Surrogate-model predictions

4H-SiC [P6<sub>3</sub>mc], N<sub>i</sub>-Ga<sub>Si</sub>; ML-estimated HSE06; binding energy E<sub>b</sub> (positive means attraction) for (Ga<sub>Si</sub>–N<sub>i</sub>)<sup>-2</sup> from Ga<sub>Si</sub><sup>-1</sup> + N<sub>i</sub><sup>-1</sup>: -0.55 eV
monoclinic HfO<sub>2</sub>, Cu<sub>Hf</sub>-Br<sub>O</sub>; estimated HSE06 (remark: shallow levels aren't counted); (+3/+2) CTL above the VBM: 0.5 eV
monoclinic ZrO<sub>2</sub>, vanadium interstitial paired with Sr incorporated on the Zr sublattice; surrogate HSE06 (remark: shallow levels aren't counted); (−2/−3) CTL above the VBM: 5.17 eV
alpha-Al<sub>2</sub>O<sub>3</sub>, Y<sub>Al</sub>-Fe<sub>Al</sub>; ML-predicted HSE06; binding energy E<sub>b</sub> (positive means attraction) for neutral defects: 0.17 eV
wurtzite GaN [P63mc], Nb on Ga's site next to a vacancy of Ga; estimated HSE06; binding energy E<sub>b</sub> (positive means attraction) for neutral defects: 4.36 eV